These calculated values have been blurred a little, so none is exact

Crystal & Space group & Case & Functional & Remark & Result \\
\hline
orthorhombic Hf1 O2 & Pca2₁ & (F(O) + Sr(Hf)) complex & approximate HSE & - & binding energy of the complex (energy released on pairing) for neutral pair from neutral constituents 4.84 eV \\
3C-SiC & - & vacancy-assisted diffusion of substitutional As on Si sites, charge state +1 & approximate HSE & In r2SCAN the search met a form with two or more host atoms on other elements' sites, 2.7 eV under the path's top; The program warned of excitonic_instability at the lowest form or on the highest hop, so an electronic state may not be the lowest; At the highest saddle the closed shell isn't the lowest electronic state; If the spin changes on the way, to 2 unpaired electrons, the barrier in r2SCAN could be as low as 5.59 eV; If the spin changes on the way, to 2 unpaired electrons, the barrier in HSE06 could be as low as 6.25 eV & 3D migration barrier 6.83 eV \\